Output of a DFT surrogate (not first-principles results)

When rhombohedral EuTl₄PbBr₁₆ (space group R3) is calculated with ML-r2SCAN+U+rVV10, the hole effective mass is 6.9 m0.